Rough figures, taken from calculations and perturbed at random

4H-SiC, P_C-O_i pair
functional: approximate HSE06
remark: P_C–O_i(+1) is lower with its parts further apart; at or just beyond a band edge in HSE06
+3/+1 level relative to the VBM: 0.27 eV